Properties predicted by machine learning for real and hypothetical materials (not simulated directly):

## amorphous Al76Ge16Hf8 oxide
ML-r2SCAN+rVV10 results
remark: a learned potential made the glass
ρ: 4.1 g/cc

## a-Fe–Ga–P (64 at.% Fe, 17 at.% Ga and 19 at.% P)
ML-r2SCAN results
remark: a learned potential made the glass
ρ: 7.2 g/cc

## non-crystalline tantalum hafnium barium oxide (Hf/(Ta+Hf+Ba) = 0.36, Ba/(Ta+Hf+Ba) = 0.09)
ML-r2SCAN+rVV10 results
remark: a learned potential made the glass
ρ: 8.1 g/cc

## non-crystalline Hf–Te–Se (4 at.% Hf, 24 at.% Te and 72 at.% Se)
ML-r2SCAN+rVV10 results
remark: a learned potential made the glass
ρ: 4.8 g/cc

## non-crystalline AlBON (29.9 at.% Al, 12.8 at.% B, 43.5 at.% O and 13.7 at.% N)
ML-r2SCAN+rVV10 results
remark: a learned potential made the glass
ρ: 2.8 g/cc

## amorphous Zn71Si21W8 oxide
ML-r2SCAN+rVV10 results
remark: a learned potential made the glass
ρ: 5.0 g/cc

## a-Co–Al–Si (84 at.% Co, 9 at.% Al and 7 at.% Si)
ML-r2SCAN results
remark: a learned potential made the glass
ρ: 8.0 g/cc

## non-crystalline Sb–S (41 at.% Sb and 59 at.% S)
ML-r2SCAN+rVV10 results
remark: a learned potential made the glass
ρ: 4.1 g/cc